Predictions of a model fitted to DFT for materials that may not exist (not first-principles results)

crystal, theory, remark, predicted E_Tauc [eV]
a-Si0.16Sb0.51P0.04Se0.29, ML-r2SCAN with HSE06's shift, a learned potential made the glass; this method failed a lab check, 0.53